Properties predicted by machine learning for materials that may not exist (not calculations):

ZnP2O6 (zinc metaphosphate) (C2/c)
functional: ML-HSE
ε_∞: 2.68

MoThNa2O6 (Cmc21)
functional: ML-r²SCAN
ion-clamped dielectric constant (r²SCAN): 3.24

CaMg2N2 (calcium magnesium nitride) (P-3m1)
functional: ML-HSE
ε_∞: 4.97

Ti3Hf2SiO12 (P-1)
functional: ML-HSE06, on the structure from r²SCAN
optical dielectric constant ε_∞ calculated with HSE06: 4.82

AsTaO4 (I41md)
functional: ML-r²SCAN
ε_∞: 4.84

NH11F8 (P21/c)
functional: ML-HSE
ε_∞: 1.86

BiAg2BO4 (I-4)
functional: ML-HSE
ε_∞: 5.25

ZnNa2F4 (I4/mmm)
functional: ML-HSE
ε_∞: 1.96

Ba4MnF10 (I4/m)
functional: ML-HSE
ε_∞: 2.24

ScB3S6 (P-31c)
functional: ML-r²SCAN
ion-clamped dielectric constant (r²SCAN): 5.51

Tb4Si2O7Te3 (I41/amd)
functional: ML-r²SCANh
ε_∞: 5.70

BaSeS3 (P21/m)
functional: ML-r²SCAN
ε_∞: 5.71

U2YRbO8 (R-3m)
functional: ML-r²SCAN
ε_∞: 4.58

Cs4K2Fe3Si2GeO12 (P-1)
functional: ML-HSE
ε_∞: 2.85

GaGeH6C6O9 (P4/nmm)
functional: ML-HSE
ε_∞: 2.51

CaMgSb2As2O8 (P42/mbc)
functional: ML-r²SCAN
ion-clamped dielectric constant (r²SCAN): 3.86

Bi3N5 (C2/c)
functional: ML-PBEsol+U
ε_∞: 12.9

SrLiSiAgS4 (I222)
functional: ML-HSE
ε_∞: 4.90

TcRuBiO6 (P312)
functional: ML-r²SCAN
ε_∞: 14.6

SrNa2O2 (R-3m)
functional: ML-r²SCAN
ion-clamped dielectric constant (r²SCAN): 3.08

Sr2Ru3O10 (C2/m)
functional: ML-r²SCAN
ε_∞: 9.6

Sr3MgO4 (P4/mmm)
functional: ML-HSE
ε_∞: 3.39

Sm3SbO7 (Cmcm)
functional: ML-r²SCAN
ε_∞: 4.09

Pb2Ta2O7 (lead pyrotantalate) (Fd-3m)
functional: ML-r²SCAN
ε_∞: 6.29

ZrSc2MgO6 (R3)
functional: ML-HSE
ε_∞: 3.87

NpAuTlS3 (Cmcm)
functional: ML-r²SCAN
ion-clamped dielectric constant (r²SCAN): 8.5

GaNaF4 (I4/mcm)
functional: ML-r²SCAN
ion-clamped dielectric constant (r²SCAN): 2.08

Al3LiGeSb2 (P3m1)
functional: ML-r²SCAN
ion-clamped dielectric constant (r²SCAN): 11.7

MoAl2ScO6 (P-3m1)
functional: ML-r²SCAN+U and PBEsol+U
ε_∞: 4.33

Mg2Ag3F7 (I4/mmm)
functional: ML-r²SCAN
ε_∞: 2.72

Pt3Cr2O12 (Pbcn)
functional: ML-HSE
ε_∞: 8.9

SnSrF6 (Fm-3m)
functional: ML-HSE
ε_∞: 1.86